Surrogate-model predictions

K (110) on a Nb-terminated Nb2AlC (0001) (211 MAX structure) substrate by surrogate r2SCAN+rVV10 (remark: this method has passed no lab check, and failed one on pairs that react) => work of interfacial separation per unit area 1.01 J m-2